| crystal | symmetry | case | functional | remark | result |
|---|---|---|---|---|---|
| amorphous Zn54Sn30Ge10As6 oxide | - | - | ML-r2SCAN+rVV10 | a learned potential made the glass | mass per unit volume 5.80 g/cc |
| LaRu$_{2}$–CdTe(110) interface | - | - | ML-r2SCAN with HSE06 band edges | this method failed a lab check | Φ$_{Bn}$ -0.21 eV |
| YKRb$_{2}$H$_{6}$ | Fm-3m, cubic | - | ML-r2SCAN | - | hole effective mass 1.45 mₑ |
| Te solute in Al at 550 K | - | - | ML-r2SCAN | - | grain boundary segregation free energy -1.09 eV |
| Zr$_{2}$Co–AlGaAs$_{2}$(110) interface | - | - | ML-r2SCAN with HSE06 band edges | this method failed a lab check | Φ$_{Bn}$ 0.69 eV |
| Fd-3m Mg2GeO4(111) on P63/m LaBr3(10-11) | - | - | ML-r2SCAN+rVV10 | this method failed a lab check | work per unit area to separate the interface into two free surfaces 1.19 J/m² |
| Sr$_{2}$IrO$_{8}$Na$_{8}$ | P2$_{1}$/c, monoclinic | - | ML-r2SCAN | - | predicted VBM–CBM gap 0.67 eV |
| Y$_{5}$Si$_{3}$(10-10) on top of HfSiO$_{4}$(110) | - | - | ML-r2SCAN+rVV10 with HSE06 band edges | this method failed a lab check | Φ$_{Bn}$ 1.79 eV |
| P-3m1 HfS2(0001) on Pm-3m BaSnO3(110) | - | - | ML-r2SCAN+rVV10 with HSE06 band edges | - | valence band offset ΔE$_{v}$ (positive if lower in BaSnO$_{3}$) 0.99 eV |
| C$_{8}$H$_{8}$F$_{4}$I$_{2}$N$_{2}$ | P2$_{1}$/c, monoclinic | - | ML-HSE06 | - | predicted VBM–CBM gap 4.85 eV |
| ZnRhY$_{2}$ | P4/mmm, tetragonal | - | ML-r2SCAN | - | E$_{form}$ -0.62 eV/atom |
| In$_{0.3125}$Ga$_{0.6875}$As$_{0.375}$Sb$_{0.625}$/Al$_{0.125}$In$_{0.875}$As heterostructure on InP(110) | - | - | ML-HSE06+SOC | this method failed a lab check | conduction band offset ΔE$_{c}$ (positive if lower in In$_{0.3125}$Ga$_{0.6875}$As$_{0.375}$Sb$_{0.625}$) -0.39 eV |
| melt-quenched amorphous Si$_{0.06}$As$_{0.21}$Sb$_{0.09}$Te$_{0.12}$Se$_{0.52}$ | - | - | ML-r2SCAN+D3 | a learned potential made the glass | ΔE$_{form}$ -0.10 eV/atom |
| Rh solute in Ru at 600 K | - | - | ML-r2SCAN | - | grain boundary segregation free energy -0.19 eV |
| Lu$_{23}$LaSr$_{12}$O$_{48}$ | Cm, monoclinic | Va$_\text{O}$ | ML-HSE06 | further charges may be stable | ε(1+/0) − E$_{v}$ 3.80 eV |
| Au$_{2}$CuAsTe$_{4}$ | I-42m, tetragonal | (102) slab | ML-r2SCAN+rVV10 | - | surface energy per unit area 0.33 J/m² |
| AlP/Al$_{0.0625}$Ga$_{0.9375}$As$_{0.5625}$P$_{0.4375}$ heterostructure on In$_{0.1875}$Al$_{0.8125}$P(001) | - | - | ML-HSE06+SOC | this method failed a lab check | conduction band offset ΔE$_{c}$ (positive if lower in AlP) 0.66 eV |
| SnGeTe$_{2}$ | Pm, monoclinic | Sn vacancy hopping, ion charge: 2, path: the easiest | ML-r2SCAN+rVV10 on a learned potential's paths | - | migration barrier 1.51 eV |
| Rb$_{2}$LiLaB$_{2}$O$_{6}$ | P2$_{1}$/c, monoclinic | - | ML-r2SCAN | - | electron effective mass m* 0.68 mₑ |
| CePbKCl$_{6}$ | P-31c, trigonal | - | ML-HSE06 | - | predicted VBM–CBM gap 4.40 eV |
| CoBaTeO$_{6}$ | C2, monoclinic | - | ML-r2SCAN | - | low-frequency dielectric constant 11.8 |
| Ni$_{20}$W$_{3}$P$_{6}$ | Fm-3m, cubic | - | ML-r2SCAN | - | modulus of rigidity 75 GPa |
| melt-quenched amorphous Sn$_{0.46}$In$_{0.46}$Ge$_{0.08}$O$_{1.77}$ | - | - | ML-r2SCAN+rVV10 | a learned potential made the glass | mass per unit volume 6.58 g/cc |
| In$_{2}$Pt$_{9}$Ta | P4/mmm, tetragonal | paired In-on-Ta and Ta-on-In antisites, charge: 0 | ML-r2SCAN | - | close anti-site pair energy 0.02 eV |